Estimates from a network trained on simulations for known or invented materials (not simulated directly)

Q: What does ML-r2SCAN give for Al3GaEr2 (Fmmm, orthorhombic)?
A: The interband ε2 (3 eV) is 17.9.

Q: What does ML-r2SCAN give for IrNi2TaMg4 (P-1, triclinic)?
A: The interband ε2 (3 eV) is 15.0.

Task: estimate the ML-r2SCAN result for GaPd7As2Te2 (I4/mmm, tetragonal).
Answer: interband ε2 (3 eV) 8.4

Task: estimate the ML-r2SCAN result for SmCa4Sn6 (I-42m).
Answer: interband ε2 (3 eV) 13.3

Task: estimate the ML-r2SCAN result for PtAl3Mg3Y2 (I4/mmm, tetragonal).
Answer: interband ε2 (3 eV) 11.1

Task: estimate the ML-r2SCAN result for NiZn4Sr5 (C2/m, monoclinic).
Answer: interband ε2 (3 eV) 4.55

Task: estimate the ML-r2SCAN result for Ni11Zn4Al2Nb2 (I4/mmm, tetragonal).
Answer: interband ε2 (3 eV) 16.6

Q: What does ML-r2SCAN give for Cr8Y2La3Ba3 (P4mm, tetragonal)?
A: The interband ε2 (3 eV) is 11.2.